# A fitted model's guesses

Q: What does ML-r2SCAN meta-GGA give for SrMgAs₂O₇ (space group No. 2)?
A: The optical birefringence is 0.035.

Task: estimate the ML-r²SCAN, of the electrons alone, at long wavelengths result for ScNb3O9 (space group C2/c).
Answer: optical birefringence 0.069

Q: What does ML-r²SCAN and r²SCAN+rVV10 give for KGaTe₂ (space group No. 140)?
A: The optical birefringence is 0.479.

Task: estimate the ML-r2SCAN meta-GGA result for BaAs2O6 (space group C2/m).
Answer: optical birefringence 0.097

Task: estimate the ML-r2SCAN meta-GGA result for Li₁₀Mg₂Be₂Si₄O₁₇ (space group No. 100).
Answer: optical birefringence 0.010

Task: estimate the ML-r2SCAN meta-GGA result for ordered NbTe₀.₅S₆.₅P₂ (space group No. 84).
Answer: optical birefringence 0.393

Q: What does ML-r²SCAN and r²SCAN+rVV10 give for ordered SiTe₀.₅S₁.₅ (space group No. 187)?
A: The optical birefringence is 0.506.

Q: What does ML-r2SCAN meta-GGA give for magnesium scandium sulfide thiospinel?
A: The optical birefringence is 0.005.

Task: estimate the ML-r²SCAN and HSE06 result for CaSmCuO₃Br (space group No. 129).
Answer: optical birefringence 0.188

Q: What does ML-HSE06, on the structure from r²SCAN, of the electrons alone, at long wavelengths give for SrOs₂O₆ (space group No. 162)?
A: The optical birefringence is 0.879.

Q: What does ML-r²SCAN+U and HSE06 give for copper cobaltite (space group No. 8)?
A: The optical birefringence is 0.182.

Task: estimate the ML-HSE06, on the structure from r²SCAN+U, of the electrons alone, at long wavelengths result for SrMnSi₂O₆ (space group No. 88).
Answer: optical birefringence 0.011

Task: estimate the ML-HSE06, on the structure from r²SCAN+U, of the electrons alone, at long wavelengths result for CMnSi₂O₆ (space group No. 15).
Answer: optical birefringence 0.048

Task: estimate the ML-HSE06 hybrid DFT result for Cs4MnBr6 (space group R-3c).
Answer: optical birefringence 0.008

Task: estimate the ML-HSE06 hybrid DFT result for germanium monoselenide (space group No. 225).
Answer: optical birefringence 0.010

Task: estimate the ML-HSE06 hybrid DFT result for Y3ScMo3WN12 (space group Imm2).
Answer: optical birefringence 0.175

Q: What does ML-HSE06 hybrid DFT give for Cu₂HfO₅ (space group No. 2)?
A: The optical birefringence is 0.771.

Q: What does ML-HSE06 hybrid DFT give for CuGaC2S6 (space group R3)?
A: The optical birefringence is 0.751.

Q: What does ML-r2SCAN meta-GGA give for Ca₄P₂Te (space group No. 139)?
A: The optical birefringence is 0.053.

Q: What does ML-HSE06 hybrid DFT give for RuInO₃ (space group No. 140)?
A: The optical birefringence is 0.127.

Task: estimate the ML-HSE06 hybrid DFT result for Ce₃Tl₃Se₁₄S (space group No. 51).
Answer: optical birefringence 0.214

Task: estimate the ML-r²SCAN+U and HSE06 result for MnW₃(PO₄)₆ (space group No. 1).
Answer: optical birefringence 0.068

Q: What does ML-HSE06 hybrid DFT give for Y₃NbO₇ (space group No. 63)?
A: The optical birefringence is 0.040.

Task: estimate the ML-r2SCAN meta-GGA result for DyAsSe (space group No. 62).
Answer: optical birefringence 0.695

Q: What does ML-HSE06, on the structure from r²SCAN, of the electrons alone, at long wavelengths give for Sr₂TmBiO₆ (space group No. 14)?
A: The optical birefringence is 0.013.

Q: What does ML-HSE06 hybrid DFT give for Ba₃FeRhO₆ (space group No. 109)?
A: The optical birefringence is 0.161.

Q: What does ML-HSE06 hybrid DFT give for HgIn₂O₄ (space group No. 8)?
A: The optical birefringence is 0.079.

Q: What does ML-HSE06 hybrid DFT give for K₃NaTc₂O₉ (space group No. 194)?
A: The optical birefringence is 0.047.

Q: What does ML-r²SCAN+U and HSE06 give for Al₃NdO₆ (space group No. 36)?
A: The optical birefringence is 0.030.

Q: What does ML-HSE06 hybrid DFT give for MnTlNF₄ (space group No. 12)?
A: The optical birefringence is 0.240.

Q: What does ML-HSE06 hybrid DFT give for CaNiVO(PO4)2 (space group Pnma)?
A: The optical birefringence is 0.065.

Task: estimate the ML-HSE06 hybrid DFT result for uranyl molybdate (space group No. 62).
Answer: optical birefringence 0.110